Machine-learned estimates follow: all values approximate what the named method would give, and none is a calculation or measurement. Some random noise has been added.

The table lists the ML-estimated HSE06 hybrid DFT binding energy (positive if they attract) (between neutral defects) for the W-C pair (W_Si–C_Si) in zinc-blende Si₀.₅Ge₀.₅ (F4̄3m, compositionally ordered alloy) as 0.4 eV.
With the ML-estimated HSE06 hybrid DFT functional, the interstitial detachment energy (cost of moving the added interstitial far from the cluster, all species neutral) for diamond cubic Si containing interstitial vanadium attached to a vacancy with one Sb on neighbouring lattice sites works out to 2.5 eV.
In this work, the neutral-interstitial binding energy for Ag at an interstitial site bound to a vacancy decorated with four In on adjacent substitutional sites in diamond cubic Si (Fd-3m) at the ML-estimated HSE06 hybrid DFT level is 1.91 eV.
With the ML-estimated HSE06 hybrid DFT functional, the E_bind for neutral pair from neutral constituents (> 0 is attractive) for interstitial Nb next to interstitial Pt in diamond-cubic Ge (Fd-3m) works out to 1.14 eV.
We consider a defect pair of Mo on a lattice site and an interstitial Sc atom (Mo_Si–Sc_i) in Si, for which the ML-estimated HSE06 hybrid DFT pairing energy for neutral defects (positive = bound) is about 2.2 eV.
